compound, space group, method, result
Al12Tb, "Fm-3m, no. 225", "ML-r2SCAN, quasi-harmonic to first order", α_V/3 at 300 K (r2SCAN) 14.4 ppm/°C
Na2Mg2ZnSi2O8, Fd-3m, "ML-r2SCAN, quasi-harmonic to first order", α_V/3 at 300 K (r2SCAN) 9.9 ppm/°C
LaRh3Fe, Pm-3m, ML-r²SCAN, average linear thermal expansivity at T = 300 K 10.7 ppm/°C
InAsO4, Pnc2, "ML-r2SCAN, quasi-harmonic to first order", α_V/3 at 300 K (r2SCAN) 6.2 ppm/°C
Ni10FeB3, "Fm-3m, no. 225", "ML-r2SCAN, quasi-harmonic to first order", α_V/3 at 300 K (r2SCAN) 10.0 ppm/°C
Rh2Au, "Pn-3m, no. 224", "ML-r2SCAN, quasi-harmonic to first order", α_V/3 at 300 K (r2SCAN) 11.0 ppm/°C
GdYGa2O6, Pmc21, "ML-r2SCAN, quasi-harmonic to first order", α_V/3 at 300 K (r2SCAN) 8.0 ppm/°C
AlPdRu3Rh4, P2/m, ML-r²SCAN, average linear thermal expansivity at T = 300 K 8.7 ppm/°C
Cr2AlN, P63/mmc, "ML-r2SCAN, quasi-harmonic to first order", α_V/3 at 300 K (r2SCAN) 9.4 ppm/°C
AgBTe2, "I-42d, no. 122", "ML-r2SCAN, quasi-harmonic to first order", α_V/3 at 300 K (r2SCAN) 9.7 ppm/°C
Ga2Ca2O5, "Ima2, no. 46", ML-r²SCAN, average linear thermal expansivity at T = 300 K 10.2 ppm/°C
IrRh11Si12, "P4/mmm, no. 123", "ML-r2SCAN, quasi-harmonic to first order", α_V/3 at 300 K (r2SCAN) 9.9 ppm/°C